Learned estimates of DFT results for known or invented materials (not calculations)

Calculations on cubic HfO2 (111) with a cubic MnS (100) overlayer with ML-r²SCAN+rVV10 with HSE06 band edges yield a valence offset (film less substrate) of 2.50 eV.
With ML-r²SCAN+rVV10, we obtain for K(110) on Y2O3(110) (bixbyite structure) (remark: this method failed a lab check) a work of separation of 0.48 J/m².